Surrogate-model predictions

| Crystal | Theory | Remark | Result |
|---|---|---|---|
| film of YH2(110) on Sr2Ge(100) | surrogate r2SCAN+rVV10 | this method failed a lab check: work of separation | separation work 1.3 J/m² |
| film of BaZrO3(100) on BaO(100) | surrogate r2SCAN+rVV10 | - | separation work 1.4 J/m² |
| Sc(0001) bonded to B-type pentoxide-structured Ta2O5(111) | surrogate r2SCAN+rVV10 | this method failed a lab check: a work of adhesion's change between two substrates | ideal work of separation (W_sep) 2.6 J/m² |
| film of NbTe4(110) on Ga2Se3(010) | surrogate r2SCAN+rVV10 | this method failed a lab check: work of separation | separation work 0.4 J/m² |
| film of Y3Ge5(010) on Mg(0001) | surrogate r2SCAN+rVV10 | - | separation work 1.3 J/m² |
| film of FePt(100) on LiPd(10-10) | surrogate r2SCAN+rVV10 | - | separation work 3.3 J/m² |
| film of TiB2(10-12) on ScSe(100) | surrogate r2SCAN+rVV10 | - | separation work 2.1 J/m² |
| Fm-3m SrO(100) on Pnma GeSe(001) | surrogate r2SCAN+rVV10 | - | separation work 0.9 J/m² |
| film of Ca(111) on Ba3Nb2O8(0001) | surrogate r2SCAN+rVV10 | this method failed a lab check: work of separation | separation work 0.6 J/m² |
| film of Nb3Sn(111) on SrMg2N2(0001) | surrogate r2SCAN+rVV10 | this method failed a lab check: work of separation | separation work 2.7 J/m² |
| Fm-3m Ag(110) on Cmc21 ZrGeTe4(010) | surrogate r2SCAN+rVV10 | this method failed a lab check: work of separation | separation work 0.8 J/m² |
| Sn(100) bonded to N-terminated antiperovskite-structured Ti3AlN(001) | surrogate r2SCAN+rVV10 | this method has passed no lab check, and failed one on pairs that react | ideal work of separation (W_sep) 2 J/m² |
| CoAl(110) bonded to wurtzite-structured ZnO(10−10) | surrogate r2SCAN+rVV10 | this method failed a lab check: a work of adhesion's change between two substrates | ideal work of separation (W_sep) 1.6 J/m² |
| Ag(001) bonded to Si-terminated FeSi-structured CoSi(111) | surrogate r2SCAN+rVV10 | this method has passed no lab check, and failed one on pairs that react | ideal work of separation (W_sep) 2.4 J/m² |
| P213 FeSi(110) on I-42d AgAlTe2(110) | surrogate r2SCAN+rVV10 | - | separation work 1.7 J/m² |
| film of LaS(100) on Re(10-10) | surrogate r2SCAN+rVV10 | - | separation work 2.2 J/m² |
| film of BaNb4O6(100) on Ta(110) | surrogate r2SCAN+rVV10 | - | separation work 3.6 J/m² |
| film of Ir(100) on Ni2Ge(001) | surrogate r2SCAN+rVV10 | - | separation work 4.6 J/m² |
| film of BaBr2(001) on CaAgAs(10-10) | surrogate r2SCAN+rVV10 | - | separation work 0.7 J/m² |
| film of CoPt(001) on TiO2(112) [I4_1/amd] | surrogate r2SCAN+rVV10 | this method failed a lab check: work of separation | separation work 1.8 J/m² |
| film of ZrH2(101) on TmIn3(100) | surrogate r2SCAN+rVV10 | - | separation work 1.9 J/m² |
| P4/mmm MnIr(112) on Cmcm ZrGe2(001) | surrogate r2SCAN+rVV10 | - | separation work 3.4 J/m² |
| film of Si3Ge(110) [diamond structure (100)] on Bi2MoO6(110) | surrogate r2SCAN+rVV10 | - | separation work 1.3 J/m² |
| film of cubic ZrO2(111) on RbNdS2(0001) | surrogate r2SCAN+rVV10 | - | separation work 0.2 J/m² |